Q: What does ML-r²SCAN+rVV10 give for amorphous Pb54Si29Fe17 oxide (remark: a learned potential made the glass)?
A: The density is 6.46 g/cm^3.

Q: What does ML-r²SCAN+rVV10 with HSE06 band edges give for Sr₃GaN₃(0001) with a Cu(111) overlayer (remark: this method failed a lab check)?
A: The φ_Bn is -0.35 eV.

Task: estimate the ML-r2SCAN result for Fe₂ZnCuN [P4/mmm].
Answer: elastic shear modulus 79 GPa

Task: estimate the ML-r²SCAN with HSE06 band edges result for Hg on S's site in MgHg4S5 [P3m1] (remark: further charges may be stable).
Answer: donor level (+/0) above E_v 0.86 eV

Q: What does ML-r²SCAN+rVV10 give for C8H6INO2 [P212121]?
A: The electron effective mass is 6.7 m₀.

Task: estimate the ML-r²SCAN on a learned potential's paths result for Tl migration by the interstitial mechanism in TlNbO3 [Fd-3m] (charge: 2, path: the easiest).
Answer: activation energy for migration 0.36 eV

Task: estimate the ML-r²SCAN with HSE06 band edges result for Sr_O in BaZrO₃ [I4/mcm] (remark: further charges may be stable).
Answer: donor level (+/0) above E_v 4.22 eV

Q: What does ML-r²SCAN+U give for Ca₂ZnCuNi₂F₁₂ [P1]?
A: The valence-band hole effective mass is 26.8 m₀.

Task: estimate the ML-r2SCAN result for a La₃Be electrode on a-Al₂O₃ (remark: a learned potential made the glass).
Answer: unrelaxed W_sep 3.20 J m-2

Task: estimate the ML-r²SCAN+rVV10 result for neutral V_Ru in Th₅RuTe₃ [P6₃/mcm] (Ru-rich).
Answer: formation energy E_f 1.70 eV

Q: What does an ML model of a dielectric-dependent hybrid + spin-orbit coupling give for the interface of β-AlIn₀.₅Ga₀.₅O₃ with β-Al₁.₅In₀.₂₅Ga₀.₂₅O₃ grown on β-Al₀.₂₅In₀.₂₅Ga₁.₅O₃(010) (remark: this method failed a lab check)?
A: The conduction band offset ΔE_c (positive if lower in β-AlIn₀.₅Ga₀.₅O₃) is 0.90 eV.

Task: estimate the ML-r²SCAN+rVV10 result for Imm2 Cu2GeTe3(121) on P-3m1 La2O2S(0001) (remark: this method failed a lab check).
Answer: interfacial work of separation 0.58 J m-2

Task: estimate the ML-r²SCAN+rVV10 with HSE06 band edges result for 1L-PtSe₂/Pd(111) (remark: this method failed a lab check).
Answer: φ_Bn 1.15 eV

Task: estimate the ML-r2SCAN result for Ti₃Rh₄Mn [I4₁/amd].
Answer: K_0 197 GPa

Task: estimate the ML-r²SCAN with HSE06 band edges result for Hᵢ in Ca₂YMoO₅N [Cmc2₁] (in the growth that favours it most) (remark: further charges may be stable).
Answer: defect formation energy E^f for a mid-gap Fermi level 0.43 eV

Q: What does ML-r²SCAN with HSE06 band edges give for a LuB₂/N-terminated diamond(001) Schottky junction (remark: this method failed a lab check)?
A: The φ_Bn is 3.36 eV.

Q: What does ML-r²SCAN+rVV10 give for Si₀.₇Al₀.₁₆B₀.₁₄O₁.₄₁₅N₀.₂₉ glass (remark: a learned potential made the glass)?
A: The density is 2.38 g/cm^3.

Q: What does ML-r²SCAN+rVV10 give for Si₃₆B₅₀H₁₄ glass (2.331 g/cc) (remark: a learned potential made the glass)?
A: The E_form is 0.24 eV atom⁻¹.

Task: estimate the ML-r²SCAN+rVV10 with HSE06 band edges result for P-6m2 GaSe(0001) on Cmc21 Zn2PN3(100).
Answer: valence band offset ΔE_v (positive if lower in Zn₂PN₃) 0.16 eV

Task: estimate the ML-r²SCAN with HSE06 band edges result for Zn_Ag in Ag₂GaInSe₂S₂ [C2] (in the growth that favours it most) (remark: further charges may be stable).
Answer: defect formation energy E^f for a mid-gap Fermi level 0.31 eV

Task: estimate the ML-HSE06 result for In₂GaSb₃ (100) [I4̄m2] (from the bulk band edges).
Answer: VBM depth below vacuum 4.75 eV

Q: What does ML-HSE06 give for AgNa₂PO₄ (110) [I4̄2m] (from the bulk band edges)?
A: The VBM depth below vacuum is 5.41 eV.

Q: What does ML-r²SCAN+rVV10 give for NaI(100)/Al₄CO₄(110) (remark: this method failed a lab check)?
A: The interfacial work of separation is 0.50 J m-2.

Task: estimate the ML-DD-r²SCANH with spin-orbit coupling result for Ca8CrGe7O24 [P1].
Answer: estimated band gap 4.08 eV

Task: estimate the ML-HSE06 result for Fe_Zn in Zn₂SnSiAs₄ [I4̄] (remark: further charges may be stable).
Answer: acceptor level (0/−) above E_v 1.13 eV

Q: What does ML-HSE06 give for AcCrTeO₆ (101̄2) [P3̄1c] (from the bulk band edges)?
A: The VBM depth below vacuum is 7.12 eV.

Task: estimate the ML-r²SCAN+rVV10 result for ZnSe(110)/TiSb₂(101) (remark: this method failed a lab check).
Answer: interfacial work of separation 0.68 J m-2

Q: What does ML-HSE06 give for LiIn₃GaP₃TeS [C2]?
A: The estimated band gap is 1.75 eV.

Q: What does ML-r²SCAN with HSE06 band edges give for As_Zn in stannite-type CuZn₂GaS₄ (remark: further charges may be stable)?
A: The acceptor level (0/−) above E_v is 1.92 eV.

Q: What does ML-r2SCAN give for TaVNi (210) [P4/nmm]?
A: The γ_surf is 2.87 J m-2.

Task: estimate the ML-r²SCAN+rVV10 result for 27.4In₂O₃-36.9MgO-29.3SnO₂-6.4HfO₂ glass (mol%) (remark: a learned potential made the glass).
Answer: E_form -2.16 eV atom⁻¹

Task: estimate the ML-r²SCAN+rVV10 result for 83.7ZnO-14.5Al₂O₃-1.7In₂O₃ glass (mol%) (remark: a learned potential made the glass).
Answer: E_form -2.03 eV atom⁻¹